Estimates, from a fitted model

For each compound: ML-estimated elastic constant c11 [GPa]; ML-estimated atomic volume Ω [Å³]; ML-estimated bulk modulus [gigapascals]; ML-estimated heat of formation [eV/atom]
Ce3N4: 224, 15.66, 132, -1.65
C2F10Ni: 30.9, 12.48, 14.6, -2.03
SiTaV (space group Im-3m): 352, 14.61, 209, -0.58
Fe2.925Ca0.0405Ba0.0405Mg0.069Al1.9Si3O12: 301, 9.64, 177, -2.76
Al0.32Sc0.68N: 385, 10.70, 198, -1.94
Sr4Mn3Br2O8: 157, 15.12, 88, -2.58
BaF3Rb: 71, 22.0, 38.0, -3.64
AgCr2K3S8: 35.2, 24.8, 20.5, -0.84